Rough figures, taken from calculations and perturbed at random.

The approximate HSE06 + spin-orbit coupling prediction for the valence band offset ΔE_v (positive if lower in the second layer) of the magnesium selenide–Zn0.9375Mg0.0625Se0.25Te0.75 heterointerface (substrate: InP(001)) is -1.71 eV.
Applied to the In0.8125Ga0.1875As0.0625P0.9375–In0.8125Ga0.1875As0.1875P0.8125 heterointerface (substrate: InP(001)), approximate HSE06 + spin-orbit coupling gives the valence band offset ΔE_v (positive if lower in the second layer) as -0.17 eV.
Here the valence band offset ΔE_v (positive if lower in the second layer) for the In0.6875Ga0.3125As–Al0.3125Ga0.6875P0.375Sb0.625 heterointerface (substrate: InP(001)) is given by approximate HSE06 + spin-orbit coupling as -0.15 eV.
System: the Si0.96875Sn0.03125–Si0.25Ge0.75 heterointerface (substrate: Si0.25Ge0.75(110)); functional: approximate HSE06 + spin-orbit coupling; valence band offset ΔE_v (positive if lower in the second layer): about -0.6 eV.
In the case of the In0.375Al0.625As–GaAs0.625Sb0.375 heterointerface (substrate: InP(001)), the valence band offset ΔE_v (positive if lower in the second layer) from approximate HSE06 + spin-orbit coupling is about -0.53 eV.
The short answer is that the approximate HSE06 + spin-orbit coupling valence band offset ΔE_v (positive if lower in the second layer) for the Si0.4375Ge0.5625–silicon heterointerface (substrate: Si0.75Ge0.25(001)) is 0.4 eV.
Here the valence band offset ΔE_v (positive if lower in the second layer) for GaAs/In0.1875Al0.8125As on GaAs(001) is given by approximate HSE06 + spin-orbit coupling as about 0.43 eV.
Q: What is the approximate HSE06 + spin-orbit coupling valence band offset ΔE_v (positive if lower in the second layer) for the germanium–AlAs0.4375P0.5Sb0.0625 heterointerface (substrate: Ge(110))? A: 1.33 eV.
The approximate HSE06 + spin-orbit coupling value of the valence band offset ΔE_v (positive if lower in the second layer) for the In0.1875Al0.8125Sb–In0.0625Ga0.9375As0.1875Sb0.8125 heterointerface (substrate: InAs(001)) is -0.1 eV.
For a system consisting of Al0.0625Ga0.9375Sb/AlSb on GaSb(110), the approximate HSE06 + spin-orbit coupling valence band offset ΔE_v (positive if lower in the second layer) is about 0.37 eV.
Checked the approximate HSE06 + spin-orbit coupling valence band offset ΔE_v (positive if lower in the second layer) for the Al0.5625Ga0.4375N–Al0.3125Ga0.6875N heterointerface (substrate: AlN(0001)) (remark: this method failed a lab check: barrier for holes) and got about -0.34 eV.
